ML-DFT (r2SCAN) predicts that La2Se2S (P42/n) has an electronic permittivity of 7.23.

ML-hybrid DFT (HSE06) gives Os8Ga4Sn3Ge6 (C2/c, #15) an electronic permittivity of 18.8.

ML-DFT (r2SCAN) predicts that SrNb4O2F10 (P-1) has an electronic permittivity of 4.57.

ML-hybrid DFT (HSE06) predicts that Ba3YNb3O12 (R3m) has an electronic permittivity of 4.46.

ML-DFT (r2SCAN) predicts that C15H18N2O3 (P-1) has an electronic permittivity by r2SCAN of 2.86.

ML-DFT (r2SCAN) gives BaInF5 (P212121, #19) an electronic permittivity by r2SCAN of 2.40.

ML-r²SCAN and r²SCAN+rVV10 gives Ca12H10C6S11 (C2/c, #15) an electronic permittivity of 4.18.

ML-DFT (r2SCAN) gives ordered Sc0.25Al0.75N (Cm, #8) an electronic permittivity by r2SCAN of 4.78.